Estimated by a model fitted to DFT

[surrogate r2SCAN+rVV10] Fm-3m Pb(111) on P63/mmc K3Bi(0001) (remark: this method failed a lab check: work of separation): work of interfacial separation = 0.55 J m-2
[surrogate r2SCAN+rVV10] Ga2AsP(112) [zincblende (110)] on MgSc2S4(110): work of interfacial separation = 0.7 J m-2
[surrogate r2SCAN+rVV10] Fddd TiSi2(001) on P63/mmc Ti2AlN(0001): work of interfacial separation = 4.46 J m-2
[surrogate r2SCAN+rVV10] P21/m Pt6Si5(001) on I4/mcm Zr2Si(211): work of interfacial separation = 3.59 J m-2
[surrogate r2SCAN+rVV10] GeS(100) on SrGeTeO6(11-20): work of interfacial separation = 1.12 J m-2
[surrogate r2SCAN+rVV10] Pd5B2(100) on NiAs(10-10): work of interfacial separation = 2.69 J m-2
[surrogate r2SCAN+rVV10] HfS2(0001) on CaAgAs(10-10): work of interfacial separation = 0.68 J m-2
[surrogate r2SCAN+rVV10] I-42m V3S(110) on I4/mmm In(101): work of interfacial separation = 1.89 J m-2